Rough figures, taken from calculations and perturbed at random

monoclinic ZrO2 (P21/c), N occupying one O site in the first coordination shell of a single H interstitial; approximate HSE06 (remark: N_O–H_i(+6) may not be converged; N_O–H_i(+5) may not be converged); +6/+5 thermodynamic level (from VBM) 0.85 eV